Surrogate-model predictions (not calculations)

[ML-DFT-r2SCAN] NiCr2Se4 in Fd-3m, #227, neutral Cr vacancy (VCr), Cr-rich: E_f = 3.5 eV
[ML-HSE06 with spin–orbit coupling] AlAs0.1875P0.5Sb0.3125/In0.0625Ga0.9375As on GaAs(001) (remark: this method failed a lab check): hole barrier from AlAs0.1875P0.5Sb0.3125 into In0.0625Ga0.9375As = -0.2 eV
[ML-DFT-r2SCAN] Al9O14(010) surface in C2/m, #12: electron work function = 6.3 eV
[ML-r²SCAN+D3] a-Ge0.39Te0.27S0.18Sb0.16 (remark: a learned potential made the glass): energy of formation (E_form) = 0.0 eV atom⁻¹
[ML-r²SCAN+rVV10] Ir(111) in contact with FeSi-structured RhSi(001) (remark: this method failed a lab check): interfacial work of separation = 4.0 J/m2
[ML-DFT-r2SCAN] VSn2/InAs(001): specific interfacial energy = 0.7 J/m2
[ML-r²SCAN+rVV10] Ga2TeS2 in R-3m, #166: formation energy from the elements = -0.5 eV atom⁻¹
[ML-DFT-r2SCAN] Ga2N(221) surface in Pm-3m, #221: surface energy σ = 0.3 J/m2
[ML-DFT-r2SCAN] ZnCs2P2(0001) surface in P63/mmc, #194, from the bulk band edges: ionization potential = 1.7 eV
[ML-HSE06, on the structure from r²SCAN] TiS2 in P42/mnm: HSE06 electronic dielectric constant = 14
[ML-DFT-r2SCAN] a-Si0.67Mg0.33O1.67 (remark: a learned potential made the glass): energy of formation (E_form) = -2.9 eV atom⁻¹
[ML-r²SCAN+rVV10] TiCoSb(100) (F-43m)/Bi3Se4(0001) (R-3m) stack (remark: this method failed a lab check): interfacial work of separation = 1.8 J/m2
[ML-r²SCAN with HSE06's shift] a-P0.68Zr0.18Sr0.08Al0.06O2.23 (remark: a learned potential made the glass; this method failed a lab check): predicted Tauc bandgap Eg = 6.1 eV
[ML-DFT-r2SCAN] aluminum containing dissolved lanthanum at 900 kelvin: free energy of grain boundary segregation = -1.8 eV
[ML-G0W0 with spin-orbit coupling] KPa2O5F in P4/mmm, #123: predicted VBM–CBM gap = 5.4 eV
[ML-r²SCAN+rVV10] TiNb5SnTe in Pmm2, #25: predicted VBM–CBM gap = 0.0 eV
[ML-DFT-r2SCAN] Ga4CoCu in I422, #97: incompressibility = 107 GPa
[ML-r²SCAN+rVV10] Nb metallic glass (mass density 3.289 g cm⁻³) (remark: a learned potential made the glass): elastic modulus = 221 GPa
[ML-r²SCAN+rVV10] B26P3 in P-1, #2: valence-band hole effective mass = 1.0 m_0
[ML-DFT-HSE06] La3AuIn2Se8 in I-42d, (101) surface, from the bulk band edges: ionization potential = 5.9 eV
[ML-DFT-r2SCAN] La2BeO4 in P-6m2, #187: valence-band hole effective mass = 2.2 m_0
[ML-DFT-r2SCAN] Nb3Al3Zn7Ag7 in P42/mmc, #131: plasma frequency ωp = 3.7 eV
[ML-DFT-r2SCAN] Ba2PuSbO6 in P63/mmc, #194 (remark: without LO-TO splitting): highest-frequency Γ mode without LO–TO splitting = 720 1/cm
[ML-HSE06 with spin–orbit coupling] junction between Cd0.5Mg0.5S0.9375Te0.0625 and AlAs, strained to InP (110) (remark: this method failed a lab check): hole barrier from Cd0.5Mg0.5S0.9375Te0.0625 into AlAs = -1.2 eV